Formula  Symmetry  System  Theory  Remark  Result
face-centered cubic magnesium  -  dilute solid solution of chromium  ML-DFT (r2SCAN)  -  heat of solution from its element 0.7 eV
Mn6Si5  C2/m  -  ML-DFT (r2SCAN)  -  plasma frequency 2.3 eV
triclinic Cu2GaAlY2  P-1  (110) surface plane  ML-DFT (r2SCAN)  -  work function 3.3 eV
monoclinic Y4H16Cd2O15S  C2/c  -  ML-r2SCAN+rVV10  -  hole mass 8 m_e
SrTiO3/SrSnO3 on SrZr0.75Sn0.25O3(001)  -  -  an ML model of a dielectric-dependent hybrid+SOC  this method failed a lab check  hole barrier from the first layer into the second 1.0 eV
tetragonal Mo3Ge  P4_2/n  Mo hopping between interstitial positions, path: the easiest  ML-r2SCAN on a learned potential's paths  -  migration barrier 0.5 eV
MgCdZn2Se4  I-42m  temperature: 300  ML-r2SCAN+rVV10  -  mean lattice thermal conductivity with one isotope of each element at 300 K by the Boltzmann equation in r2SCAN 7 W/(m K)
junction between MgTe0.875Se0.125 and Hg0.125Mg0.875Se0.375Te0.625, pseudomorphic on GaSb(001)  -  -  ML-HSE06+SOC  this method failed a lab check  hole barrier from the first layer into the second 0.0 eV
P in Co at 900 K  -  -  ML-DFT (r2SCAN)  -  free energy of segregation to grain boundaries -0.8 eV
monoclinic SnB2O5  Cm  -  ML-DFT (r2SCAN)  -  bulk modulus 56 GPa
NiGe on AlAs(110)  -  -  ML-DFT (r2SCAN)  -  interface energy 1.2 J/m²
C11H13ClO2  C2  -  ML-r2SCAN+rVV10  -  mean electron mass 6 electron masses
trigonal MgBa3Sb2O9  P-3m1  -  ML-r2SCAN+U  -  mean electron mass 0.26 electron masses
tetragonal Cd5Se4S  I-4  -  ML-DFT (r2SCAN)  -  hole mass 0.8 m_e
trigonal strontium metaphosphate  P-31m  -  ML-DFT (PBEsol)  -  shear modulus 72 GPa
monoclinic Al3Pt2Ba  C2/m  (31-2) surface plane  an ML model of the study of adsorption in HSE06 (starting from r2SCAN+rVV10's structures)  -  adsorption energy of CO by HSE06 -1.1 eV